Q: What does ML-HSE06 give for Ge10H7F3Rb3 (P-1)?
A: The estimated band gap is 1.58 eV.

Task: estimate the ML-HSE06 result for LiCuTe₆ (P1).
Answer: estimated band gap 0.37 eV

Q: What does ML-HSE06 give for Cs₂TlInO₄ (P2/m)?
A: The estimated band gap is 2.22 eV.

Task: estimate the ML-HSE06 result for C₂H₅BrN₆SnO (P2₁/c).
Answer: estimated band gap 4.41 eV